{"compound": "Fe2Co2Si4Ni8Rh", "space_group": "P-31m", "method": "ML-r²SCAN", "formation energy [eV/atom]": -0.36}
{"compound": "CH5N5O", "space_group": "Fdd2", "method": "ML-r2SCAN+rVV10", "formation energy [eV/atom]": -0.19}
{"compound": "La4Sn8Ti", "space_group": "Pmm2", "method": "ML-r²SCAN", "formation energy [eV/atom]": -0.69}
{"compound": "AsO14Pa3Sr4", "space_group": "P-1", "method": "ML-r²SCAN", "formation energy [eV/atom]": -3.30}
{"compound": "O2Sb3Sr7", "space_group": "Cmmm", "method": "ML-r²SCAN", "formation energy [eV/atom]": -1.74}
{"compound": "N9Se8SnTh6V4", "space_group": "Pm", "method": "ML-rev-vdW-DF2", "formation energy [eV/atom]": -1.47}
{"compound": "H17N3O2Si12", "space_group": "C2/c", "method": "ML-r2SCAN+rVV10", "formation energy [eV/atom]": -0.35}
{"compound": "GdGeLiMoN4", "space_group": "I-4", "method": "ML-HSE", "formation energy [eV/atom]": -0.65}